These calculated values have been blurred a little, so none is exact

monoclinic HfO2 (P21/c), complex of N replacing an O atom and a vacancy on the O site
functional: approximate HSE06
binding energy when E_F lies at mid-gap: 1.18 eV

HfZrO4 (Pc), C on O's site next to Sc on Hf's site, an ordered alloy
functional: approximate HSE06
remark: the host may rearrange around C_O–Sc_Hf(+3)
E(+3/+2) − E_VBM: 3.08 eV

monoclinic ZrO2, vacancy of O next to a vacancy of Zr
functional: approximate HSE06
remark: the host may rearrange around v_O–v_Zr(+1); the host may rearrange around v_Zr(-1); v_Zr can rearrange into a lower defect
binding energy (attraction positive) for v_O(+2) + v_Zr(-1) → v_O–v_Zr(+1): 2.16 eV

β-Ga2O3, Ge_Ga-Zn_Ga pair
functional: approximate HSE06
neutral-state association energy: 3.26 eV

α-Al2O3, C on Al's site next to Mg on Al's site
functional: approximate HSE06
depth of the 0/-1 level below the CBM: 2.96 eV

4H-SiC, C_Si-Cl_C pair
functional: approximate HSE06
remark: C_Si–Cl_C can rearrange into a lower defect
binding energy for C_Si(0) + Cl_C(+1) → C_Si–Cl_C(+1): 2.41 eV

zinc-blende BAs, As on B's site next to C on As's site
functional: approximate HSE06
remark: As_B–C_As can rearrange into a lower defect
defect-pair binding energy for As_B(0) + C_As(-1) → As_B–C_As(-1): 1.24 eV

bixbyite Y2O3, nearest-neighbor pair of Hf at an Y site and Hf substituting for Y
functional: approximate HSE06
neutral-state association energy: -0.18 eV